Surrogate-model predictions

Task: estimate the ML-estimated HSE06 result for the Mg_Si substitutional defect and B on the C sublattice on neighbouring sites in 4H-SiC.
Answer: binding energy for all-neutral constituents 1.4 eV

Q: What does ML-HSE06 give for Sr on Al's site next to interstitial H in rhombohedral LaAlO3?
A: The binding energy (positive if they attract) (Fermi level at the valence band's top) is -0.01 eV.

Q: What does estimated HSE06 give for As on Ga's site next to Nb on Ga's site in ZB GaAs?
A: The binding energy for E_F pinned at the conduction band's bottom is 0.33 eV.

Task: estimate the ML-predicted HSE06 result for a Mn_Ga substitution paired with manganese replacing a gallium atom in wurtzite GaN.
Answer: binding energy for E_F pinned at mid-gap 0.56 eV

Q: What does surrogate HSE06 give for Sc occupying one C site adjacent to the As-on-C substitution in diamond (C)?
A: The binding energy for E_F pinned at the valence band's top is 0.72 eV.

Q: What does ML-HSE06 give for a nearest-neighbor pair of interstitial C and the Ge vacancy in germanium?
A: The neutral complex dissociation energy is 2.72 eV.

Q: What does ML-estimated HSE06 give for the nearest-neighbour configuration of substitutional Si on the P site and Al on the In sublattice in cubic InP in F-43m?
A: The binding energy when E_F lies at the valence band's top is 0.06 eV.

Q: What does ML-estimated HSE06 give for a nearest-neighbor pair of interstitial Co and a Si atom occupying an Al site in wurtzite AlN?
A: The charge-conserving binding energy for Si_Al(+1) + Co_i(-1) → Si_Al–Co_i(0) is 1.08 eV.

Q: What does estimated HSE06 give for the Al_Sn-La_Sn pair in rutile SnO2 in P42/mnm?
A: The binding energy (attraction positive) for Al_Sn(0) + La_Sn(+1) → Al_Sn–La_Sn(+1) is 1.25 eV.

Task: estimate the surrogate HSE06 result for the Mg_B-Ti_B complex in cubic BN.
Answer: binding energy (positive if they attract) (Mg_B(0) + Ti_B(+1) → Mg_B–Ti_B(+1)) 0.61 eV

Q: What does ML-predicted HSE06 give for Cl on O's site next to Si on Y's site in cubic Y2O3 in Ia-3?
A: The binding energy (positive if they attract) (Cl_O(+2) + Si_Y(+2) → Cl_O–Si_Y(+4)) is 0.62 eV.

Q: What does ML-predicted HSE06 give for a nearest-neighbor pair of a Se atom occupying a S site and an Al_Mo substitution in bulk 2H-MoS2?
A: The binding energy of the pair in charge state -2 is 0.03 eV.

Task: estimate the ML-estimated HSE06 result for substitutional Hf on the Cu sublattice next to a Zn_Cu substitution in Cu2O in Pn-3m.
Answer: binding energy (positive if they attract) (Fermi level at mid-gap) -0.21 eV

Task: estimate the estimated HSE06 result for a complex of an Ag_Si substitution and a Na atom at an interstitial site in diamond cubic Si.
Answer: reaction energy gain for Ag_Si(-2) + Na_i(+1) → Ag_Si–Na_i(-1) 1.13 eV

Task: estimate the estimated HSE06 result for a Li_i interstitial beside interstitial chromium in monoclinic ZrO2.
Answer: binding energy of the neutral pair 0.78 eV

Task: estimate the ML-estimated HSE06 result for the nearest-neighbour configuration of I at a site normally held by O and the C-on-O substitution in MgO in Fm-3m.
Answer: binding energy (positive if they attract) (Fermi level at mid-gap) 1.16 eV

Task: estimate the ML-predicted HSE06 result for a nearest-neighbor pair of a Cu_i interstitial and Fe in place of one La atom in hexagonal La2O3 in P-3m1.
Answer: binding energy (attraction positive) for Fe_La(0) + Cu_i(+1) → Fe_La–Cu_i(+1) 0.65 eV

Task: estimate the estimated HSE06 result for a nearest-neighbor pair of an extra, interstitial Co atom and Ta at a Hf site in polar orthorhombic HfO2.
Answer: binding energy (positive if they attract) (Fermi level at mid-gap) 0.04 eV

Task: estimate the ML-estimated HSE06 result for Al substituting for W paired with Zr replacing a W atom in bulk 2H-WS2.
Answer: binding energy (positive if they attract) (Fermi level at mid-gap) -0.55 eV

Task: estimate the surrogate HSE06 result for Cd replacing a Si atom next to an O vacancy in α-quartz SiO2.
Answer: binding energy when E_F lies at the conduction band's bottom 1.2 eV

Q: What does ML-predicted HSE06 give for the 1NN complex of one W atom in place of a host Zn atom with substitutional Ti on the Zn site in cubic ZnTe?
A: The binding energy with the Fermi level at mid-gap is 0.22 eV.

Task: estimate the ML-estimated HSE06 result for an extra K atom between lattice sites with one Ti atom in place of a host Hf atom as its nearest neighbour in HfZrO4 in Pc (an ordered alloy).
Answer: fixed-charge binding energy (q = +2) 0.34 eV

Q: What does ML-estimated HSE06 give for W in place of one Zn atom paired with a Na interstitial in sphalerite ZnSe?
A: The binding energy for W_Zn(+1) + Na_i(+1) → W_Zn–Na_i(+2) is -0.22 eV.

Q: What does ML-HSE06 give for Be on the Cd site next to S replacing a Te atom in cubic CdTe?
A: The complex binding energy for total charge 0 is -0.12 eV.

Task: estimate the estimated HSE06 result for a nearest-neighbor pair of Na substituting for Ga and Al substituting for Ga in monoclinic Ga2O3.
Answer: binding energy (positive if they attract) (Al_Ga(0) + Na_Ga(-1) → Al_Ga–Na_Ga(-1)) 0.08 eV

Task: estimate the estimated HSE06 result for N substituting for O next to S replacing an O atom in wurtzite ZnO.
Answer: binding energy when E_F lies at the conduction band's bottom -0.02 eV

Q: What does ML-estimated HSE06 give for a complex of Ga in place of one Sn atom and Nb substituting for Sn in litharge-type SnO?
A: The charge-conserving binding energy for Ga_Sn(-1) + Nb_Sn(+1) → Ga_Sn–Nb_Sn(0) is 0.3 eV.

Task: estimate the ML-predicted HSE06 result for a nitrogen atom occupying an oxygen site next to tin substituting for aluminum in α-Al2O3.
Answer: binding energy (positive if they attract) (N_O(+3) + Sn_Al(+1) → N_O–Sn_Al(+4)) -1.12 eV

Task: estimate the ML-predicted HSE06 result for Sb at a Ti site next to a Cl atom at an interstitial site in tetragonal SrTiO3 in I4/mcm.
Answer: binding energy (positive if they attract) (between neutral defects) 0.76 eV

Task: estimate the ML-HSE06 result for Ca on Be's site next to interstitial Li in wurtzite BeO in P63mc.
Answer: energy lowering upon pairing, Ca_Be(+1) + Li_i(+1) → Ca_Be–Li_i(+2) -0.27 eV

Q: What does ML-predicted HSE06 give for a complex of Lu in place of one Si atom and a Te atom occupying a N site in β-Si3N4?
A: The energy gain upon Lu_Si(-1) + Te_N(+1) → Lu_Si–Te_N(0) is 1.03 eV.